Estimates, from a fitted model

Columns: ML-estimated band gap [electronvolts]; ML-estimated bulk modulus [GPa]
As13Ba9In10P3 is 0.67 44
Cl6ITa3 is 1.25 26
MgTe0.75S0.25 is 3.39 45
AlNOZn (space group No. 29) is 3.92 170
LuLa3Se5.6O0.4 is 1.62 69
Sn1.01In0.01Al0.005Ga0.005S (space group No. 225) is 0.92 38
Bi2Br2PbS3 is 1.58 32
Cl2Ge3S9Sr4 is 2.92 37